Estimates, from a fitted model

For each compound: ML-estimated Debye temperature [kelvins]; ML-estimated thermal conductivity κ [W/(cm K)]
PrH3 = 390 0.0458
HfTe0.25Se1.75 = 190 0.0290
FeSe0.7704Te0.1926 = 210 0.0314
ZnBiO = 180 0.083
LaSr0.27Ba0.73NiO4 = 360 0.0310
CdSb2 = 170 0.0211
HfSnSe = 300 0.160
ORe2Si2Y2 = 340 0.0383
Cs2Co3GaO8 = 280 0.0192
Eu3Ga4.85Sb0.15 = 240 0.0330
NdP2Rh2 = 360 0.162
SNiGe3 = 310 0.190
Ti3Al0.21Ga0.79 = 440 0.065
Nb0.39B2Mo0.61 = 780 0.60
Tl3WI3Br6 = 100 0.00379
Sr2CuTe0.19W0.81O6 = 370 0.0235
YRe2GeC = 300 0.134
CaBe3Ti4O12 = 750 0.0367
Fe2RhSn = 310 0.255
CdGa8Te13 = 190 0.0154
LaPd4P2 (space group P4_2/mnm) = 270 0.094
La0.8Pr0.2Bi1.98Ni0.79 = 190 0.075
TbAgSn = 270 0.0311
LaGe2Pd = 290 0.161
Ag0.1Ni0.9 = 410 1.10
Ta0.93Sn0.07Se2 = 200 0.0261
SrFe4As3 = 290 0.0298
Ce2Ir5Si4 (space group Fmmm) = 300 0.0397
Rh0.1Gd0.9Cd = 190 0.101
Ba2Nb3(AsO)2 = 280 0.0287
CaSi4Ni = 500 0.261
Ir0.91O0.2Se1.8 = 250 0.0402